Estimated by a model fitted to DFT

Crystal & Space group & System & Functional & Result \\
\hline
4H-silicon carbide & P6_3mc, #186 & S–vacancy pair moving on the C sublattice, -1 charge state & surrogate HSE06 & migration barrier 3.75 eV \\
orthorhombic HfO2 (hafnia) & Pca2_1, #29 & Si_O–Y_Hf center & ML-estimated HSE06 & pair binding energy (Si_O^{0} + Y_Hf^{-1} → (Si_O–Y_Hf)^{-1}, positive means attraction) 0.2 eV \\